Estimated by a model fitted to DFT

monoclinic ZrO2, Ba on Zr's site next to Mn on Zr's site by surrogate HSE06 (remark: shallow levels aren't counted) → transition level above valence band (-1/-2) 1.9 eV
Ge, Br_i [-1], diamond-cubic by surrogate r2SCAN → diffusion barrier 1.18 eV